Learned estimates of DFT results for known or invented materials (not calculations).

When LiTiVO4 in No. 63 is calculated with ML-DFT (r2SCAN), the ε(0) is 17.
When RbRa3GdMn2O8 in No. 15 is calculated with ML-r²SCAN+U, the electron effective mass m* is 4 m_e.